Surrogate-model predictions

cubic BP(111)A with a hexagonal Nb$_2$GaC(0001) overlayer / surrogate r²SCAN+rVV10 (remark: this method failed a lab check: work of separation) / interfacial work of separation 4.5 J m⁻²